Machine-learning estimates, not calculations

Q: What does ML-estimated r²SCAN+rVV10 give for the Nb-terminated NbB₂(0001)/Rh(111) interface (remark: this method has passed no lab check, and failed one on pairs that react)?
A: The work of separation (WoS) is 6.22 J m-2.

Task: estimate the ML-estimated r²SCAN+rVV10 result for the LiTaO₃(11−20)/Pb(001) interface (remark: this method failed a lab check: a work of adhesion's change between two substrates).
Answer: work of separation (WoS) 0.45 J m-2

Q: What does ML-estimated r²SCAN+rVV10 give for Im-3m Li(111) on Cmcm Gd3NbO7(111) (remark: this method failed a lab check: work of separation)?
A: The work of interfacial separation is 1.84 J m-2.

Task: estimate the ML-estimated r²SCAN+rVV10 result for I4/mcm Ta2Ni(110) on F-43m InP(111)B (remark: this method failed a lab check: work of separation).
Answer: work of interfacial separation 3.66 J m-2

Q: What does ML-estimated r²SCAN+rVV10 give for Pnma ZrGe(110) on a F-43m InP(100) substrate (remark: this method failed a lab check: work of separation)?
A: The work of interfacial separation is 2.03 J m-2.

Q: What does ML-estimated r²SCAN+rVV10 give for the YTaO₄(−111)/Pb(001) interface (remark: this method failed a lab check: a work of adhesion's change between two substrates)?
A: The work of separation (WoS) is 0.37 J m-2.

Task: estimate the ML-estimated r²SCAN+rVV10 result for Pnma MoO₃(100) on a P4/nmm BaZrN₂(001) substrate.
Answer: work of interfacial separation 1.17 J m-2

Q: What does ML-estimated r²SCAN+rVV10 give for P-3m1 CaMg₂Sb₂(0001) on a Fm-3m Li₃Sb(111) substrate?
A: The work of interfacial separation is 1.24 J m-2.

Task: estimate the ML-estimated r²SCAN+rVV10 result for the La₂SiO₅(100)/Sn(100) interface (remark: this method failed a lab check: a work of adhesion's change between two substrates).
Answer: work of separation (WoS) 0.67 J m-2

Q: What does ML-estimated r²SCAN+rVV10 give for Pm-3m SrHg(111) on I4/mcm Nb5Si3(101)?
A: The work of interfacial separation is 2.05 J m-2.

Task: estimate the ML-estimated r²SCAN+rVV10 result for Fm-3m RbBr(100) on a Pnma Ca₂Sn(100) substrate.
Answer: work of interfacial separation 0.6 J m-2

Q: What does ML-estimated r²SCAN+rVV10 give for Pm-3m TbMg(111) on a P6₃/mmc Ti₂AlN(0001) substrate?
A: The work of interfacial separation is 2.74 J m-2.

Q: What does ML-estimated r²SCAN+rVV10 give for the WC-terminated W₂C(110)/Rh(001) interface (remark: this method has passed no lab check, and failed one on pairs that react)?
A: The work of separation (WoS) is 5.17 J m-2.

Q: What does ML-estimated r²SCAN+rVV10 give for Fm-3m LaH₂(110) on an I-42d CuAlSe₂(110) substrate (remark: this method failed a lab check: work of separation)?
A: The work of interfacial separation is 1.41 J m-2.

Q: What does ML-estimated r²SCAN+rVV10 give for Cmcm Pd₃Te₂(010) on a P-3m1 CaZn₂P₂(10-11) substrate (remark: this method failed a lab check: work of separation)?
A: The work of interfacial separation is 1.37 J m-2.

Q: What does ML-estimated r²SCAN+rVV10 give for Pm-3m MgAg(110) on a Fm-3m Li₂Te(111) substrate (remark: this method failed a lab check: work of separation)?
A: The work of interfacial separation is 0.47 J m-2.

Task: estimate the ML-estimated r²SCAN+rVV10 result for P6₃/m Nb₃Te₄(10-10) on a P4₂/nmc ZrO₂(100) substrate (remark: this method failed a lab check: work of separation).
Answer: work of interfacial separation 1.54 J m-2

Q: What does ML-estimated r²SCAN+rVV10 give for Pnma TiB(210) on a Pnma PdGe(101) substrate?
A: The work of interfacial separation is 3.05 J m-2.

Q: What does ML-estimated r²SCAN+rVV10 give for P4₂/mnm Bi₂MgO₆(101) on a P4₂/mnm TiO₂(101) substrate?
A: The work of interfacial separation is 1.51 J m-2.

Task: estimate the ML-estimated r²SCAN+rVV10 result for Pm-3m ScPt₃(111) on a P6/mmm TaB₂(0001) substrate.
Answer: work of interfacial separation 4.87 J m-2

Task: estimate the ML-estimated r²SCAN+rVV10 result for R3m NiS(11-20) on P6/mmm YSi2(10-10).
Answer: work of interfacial separation 1.94 J m-2

Q: What does ML-estimated r²SCAN+rVV10 give for Im-3m W(110) on a Pnma Ir₂Si(010) substrate?
A: The work of interfacial separation is 6.01 J m-2.

Task: estimate the ML-estimated r²SCAN+rVV10 result for P6422 TaSi2(0001) on Pm-3m ZrRh3(111).
Answer: work of interfacial separation 5.16 J m-2

Q: What does ML-estimated r²SCAN+rVV10 give for P2/c ScNbO4(010) on R-3m BaSiF6(10-10)?
A: The work of interfacial separation is 0.6 J m-2.